- C4N5Nb5Sc4 [P6_3mc]: ML-DFT (r2SCAN) ε″ (interband, 1.25 eV) 23.8